A fitted model's guesses (not first-principles results):

When a crystalline ZrSiN2 gate electrode on a-Al2O3 is calculated with ML-r2SCAN (remark: a learned potential made the glass), the unrelaxed work of separation is 1.95 J/m². When the (111) face of monoclinic WRh2Pt2 (C2/m) is calculated with ML-r2SCAN, the surface energy is 2.52 J/m². We ran ML-r2SCAN+rVV10 with HSE06 band edges on rock-salt TbAs (100)/cubic GaAs (100), lattice match 2 (remark: this method failed a lab check; 4f levels left out) and found that its electron barrier is 1.25 eV. We ran ML-r2SCAN on monoclinic Sr2Ge3Te8 (C2/m) and found that its electronic permittivity is 11.2. When tetragonal Cs2Na5Am4AlO10 (P4mm) is calculated with ML-HSE06, the predicted band gap is 0.11 eV. When monoclinic Y2HfSnTe6 (C2/m) is calculated with ML-r2SCAN+rVV10 (remark: without LO-TO splitting), the highest zone-center phonon frequency is 180 cm⁻¹. When amorphous La62Si38 oxynitride with 8% N is calculated with ML-r2SCAN (remark: a learned potential made the glass), the formation energy is -3.29 eV/atom. When trigonal Cs3Sc(AsO4)2 (P-3m1) is calculated with ML-r2SCAN, the bulk modulus is 53 GPa. We ran ML-r2SCAN+rVV10 with HSE06 band edges on P63/mmc NbSe2(0001) on R-3c GaF3(0001) (remark: this method failed a lab check) and found that its electron barrier is 0.98 eV. We ran ML-r2SCAN on monoclinic Nb8PdC4 (C2/m) and found that its resistivity at 300 K is 91 μΩ cm. We ran ML-HSE06 on tetragonal Ba2LaAlO5 (P42_12) and found that its predicted band gap is 5.22 eV. We ran ML-r2SCAN on the (10-11) face of rhombohedral ScHfC2 (R-3m) and found that its work function is 3.09 eV.